Learned estimates of DFT results

Within ML-r2SCAN with HSE06's shift, a-(TeO2)0.476(SnO2)0.305(Ta2O5)0.128(Nb2O5)0.091 (remark: a learned potential made the glass; this method failed a lab check) is found to have an estimated Tauc gap of 3.81 eV.

amorphous Ba41Lu31Hf20Ge8 oxide was studied in ML-r2SCAN with HSE06's shift (remark: a learned potential made the glass; this method failed a lab check), where its estimated Tauc gap equals 4.87 eV.

a-Mg59In14Te27 was studied in ML-r2SCAN with HSE06's shift (remark: a learned potential made the glass; this method failed a lab check), where its estimated Tauc gap equals 1.64 eV.

Within ML-r2SCAN with HSE06's shift, a-As15Te62Se23 (remark: a learned potential made the glass; this method failed a lab check) is found to have an estimated Tauc gap of 0.66 eV.

a-Si0.64Lu0.18Hf0.14Sr0.04O1.407N0.309 was studied in ML-r2SCAN with HSE06's shift (remark: a learned potential made the glass; this method failed a lab check), where its estimated Tauc gap equals 5.01 eV.

Within ML-r2SCAN with HSE06's shift, amorphous Al21Te65Se14 (remark: a learned potential made the glass; this method failed a lab check) is found to have an estimated Tauc gap of 0.76 eV.

Within ML-r2SCAN with HSE06's shift, a-Zn33Ge6Te61 (remark: a learned potential made the glass; this method failed a lab check) is found to have an estimated Tauc gap of 0.94 eV.

Within ML-r2SCAN with HSE06's shift, a-Si0.92Zr0.08O1.063N0.624 (remark: a learned potential made the glass; this method failed a lab check) is found to have an estimated Tauc gap of 4.14 eV.